WTl₄SO₁₂ (P321, trigonal) | ML-hybrid DFT (HSE06) | predicted energy gap including spin-orbit interaction: 1.8 eV
MnZrSi₂ (Pbam, orthorhombic) | ML-DFT (r2SCAN) | predicted energy gap including spin-orbit interaction: 0.0 eV
InCdNaCl₆ (P312, trigonal) | ML-hybrid DFT (HSE06) | predicted energy gap including spin-orbit interaction: 4.9 eV
NbBiSe₂ (P2/c, monoclinic) | ML-DFT (r2SCAN) | predicted energy gap including spin-orbit interaction: 0.0 eV
Na2In2S3 (C2/m) | ML-HSE06+D3 | predicted energy gap including spin-orbit interaction: 2.3 eV
Sn₂CoCa₂ (C2/m, monoclinic) | ML-DFT (r2SCAN) | predicted energy gap including spin-orbit interaction: 0.0 eV
SnCuTl₂UTe₄ (P2₁/m, monoclinic) | ML-DFT (r2SCAN) | predicted energy gap including spin-orbit interaction: 0.2 eV
TlGeSeIO8 (Pmn21) | ML-hybrid DFT (HSE06) | predicted energy gap including spin-orbit interaction: 3.5 eV
cubic double perovskite Ba₂SbBiO₆ | ML-DFT (r2SCAN) | predicted energy gap including spin-orbit interaction: 2.0 eV
Mn2CrAg5B2 (P4/mbm) | ML-DFT (r2SCAN) | predicted energy gap including spin-orbit interaction: 0.0 eV
IrSnPtCo (P4̄2m, tetragonal) | ML-DFT (r2SCAN) | predicted energy gap including spin-orbit interaction: 0.0 eV
RuNbBi₂O₆ (P2₁/c, monoclinic) | ML-r²SCAN+U | predicted energy gap including spin-orbit interaction: 0.1 eV
SnLi₂Se₂S (Cmc2₁, orthorhombic) | ML-GW (G0W0@HSE06) | predicted energy gap including spin-orbit interaction: 3.2 eV
CaTlLiF₆ (P3₁, trigonal) | ML-hybrid DFT (HSE06) | predicted energy gap including spin-orbit interaction: 5.5 eV
Ni₂BaAs₂ (I4/mmm, tetragonal) | ML-hybrid DFT (HSE06) | predicted energy gap including spin-orbit interaction: 0.0 eV
TiCuS₃ (Pnma, orthorhombic) | ML-DFT (r2SCAN) | predicted energy gap including spin-orbit interaction: 0.0 eV
LaSiGaO6 (P312) | ML-DFT (r2SCAN) | predicted energy gap including spin-orbit interaction: 1.7 eV
Hg₄Fe₁₁GeTe₁₆ (P1, triclinic) | ML-HSEsol | predicted energy gap including spin-orbit interaction: 0.9 eV
Ca₂Cu₂SbPb (P6̄m2, hexagonal) | ML-hybrid DFT (HSE06) | predicted energy gap including spin-orbit interaction: 0.0 eV
Ga₂IrAgCa (Imm2, orthorhombic) | ML-DFT (r2SCAN) | predicted energy gap including spin-orbit interaction: 0.0 eV
Sr₃Tl₂Cl₈ (C2/m, monoclinic) | ML-hybrid DFT (HSE06) | predicted energy gap including spin-orbit interaction: 5.2 eV
In₈AgSr₂ (P4/mmm, tetragonal) | ML-DFT (r2SCAN) | predicted energy gap including spin-orbit interaction: 0.0 eV
NaF2 (Pmmn) | ML-r²SCAN+rVV10 | predicted energy gap including spin-orbit interaction: 2.1 eV
SnAlCa₂ (Amm2, orthorhombic) | ML-DFT (r2SCAN) | predicted energy gap including spin-orbit interaction: 0.0 eV
Bi5Ta3O15 (Pnc2) | ML-HSE06+D3 | predicted energy gap including spin-orbit interaction: 2.8 eV
ZnPb₂SrTe₂O₁₂ (P3̄, trigonal) | ML-hybrid DFT (HSE06) | predicted energy gap including spin-orbit interaction: 3.0 eV
C₁₁H₈BrF₃O (P1̄, triclinic) | ML-hybrid DFT (HSE06) | predicted energy gap including spin-orbit interaction: 4.1 eV
Cr₅N₆ (P6₃/mcm, hexagonal) | ML-DFT (r2SCAN) | predicted energy gap including spin-orbit interaction: 0.0 eV
Ba₃Cr₂Sb₆Pt₉Au₃ (P2₁/m, monoclinic) | ML-r²SCAN+rVV10 | predicted energy gap including spin-orbit interaction: 0.0 eV
Ba2Au3InGa4 (P-4m2) | ML-DFT (r2SCAN) | predicted energy gap including spin-orbit interaction: 0.0 eV
Ca₅LiGeSe₅ (Amm2, orthorhombic) | ML-hybrid DFT (HSE06) | predicted energy gap including spin-orbit interaction: 1.5 eV
Na6CaI8 (Fm-3m) | ML-hybrid DFT (HSE06) | predicted energy gap including spin-orbit interaction: 4.6 eV